{"compound": "K2SrThTe4 (101) surface", "space_group": "#10", "system": "from the bulk band edges", "method": "ML-HSE06", "EA [eV]": 2.94}
{"compound": "Po7GeO16 (010) surface", "space_group": "#2", "system": "from the bulk band edges", "method": "ML-r2SCAN", "EA [eV]": 3.44}
{"compound": "Si3F8 (10-2) surface", "space_group": "#14", "system": "from the bulk band edges", "method": "ML-HSE06", "EA [eV]": 2.25}
{"compound": "Mn(BF4)F", "space_group": "C2/c", "system": "(100) surface, from the bulk band edges", "method": "ML-r2SCAN+U", "EA [eV]": 2.28}